| Formula | Symmetry | System | Theory | Remark | Formation energy of the defect with the Fermi level at mid-gap, under growth conditions that favour it [eV] |
|---|---|---|---|---|---|
| Ca1 Ge1 N2 | #61 | Ag atom occupying a Ca lattice site | an ML model of the study of a defect (r²SCAN, against HSE06's band edges, with one trapped carrier's self-interaction removed) | further charges may be stable | 1.5 |